Estimated by a model fitted to DFT

compound & theory & remark & interfacial work of separation [J/m²] \\
\hline
RbLuO2(10-14) (R-3m) on NaTmS2(0001) (R-3m) & ML-r2SCAN+rVV10 & - & 0.78 \\
PtS(112) (P4_2/mmc) on SnO2(100) (P4_2/mnm) & ML-r2SCAN+rVV10 & - & 0.88 \\
Bi2Te2Se(0001) (R-3m) on MoS2(0001) (P6_3/mmc) & ML-r2SCAN+rVV10 & - & 0.26 \\
Cd(0001)/WO2(111) (tugarinovite structure) interface & ML-r2SCAN+rVV10 & this method has passed no lab check, and failed one on pairs that react & 1.04 \\
Pm-3n Nb3Pt(100) on P-43m Cu3NbSe4(100) & ML-r2SCAN+rVV10 & this method failed a lab check: work of separation & 1.98 \\
MgPd(111) (Pm-3m) on Ti3SiC2(0001) (P6_3/mmc) & ML-r2SCAN+rVV10 & - & 3.48 \\
W5Si3(101) (I4/mcm) on Te2O5(001) (P2_1) & ML-r2SCAN+rVV10 & this method failed a lab check: work of separation & 2.2 \\
Ru7B3(0001) (P6_3mc) on TiAl(101) (P4/mmm) & ML-r2SCAN+rVV10 & - & 5.36 \\
ZnTe(111)A (F-43m) on KLaS2(0001) (R-3m) & ML-r2SCAN+rVV10 & - & 0.28 \\
SrSb2O6(10-12) (P-31m) on K3OI(100) (Pm-3m) & ML-r2SCAN+rVV10 & - & 1.7 \\
W5Si3(101) (I4/mcm) on MnPt(101) (P4/mmm) & ML-r2SCAN+rVV10 & - & 3.66 \\
P63/mmc Hf(10-10) on Pmmn CuTe(001) & ML-r2SCAN+rVV10 & - & 1.92 \\
MgAg(110) (Pm-3m) on RuSb2(110) (Pnnm) & ML-r2SCAN+rVV10 & this method failed a lab check: work of separation & 1.57 \\
Ca3WO6(10-1) (P2_1/c) on RbDyO2(10-14) (R-3m) & ML-r2SCAN+rVV10 & - & 1.12 \\
Mn5Ge3(10-10) (P6_3/mcm) on TaN(10-10) (P-62m) & ML-r2SCAN+rVV10 & - & 3.05 \\
Pm-3m ScPt(111) on P63/mmc AuSn(10-11) & ML-r2SCAN+rVV10 & - & 2.48 \\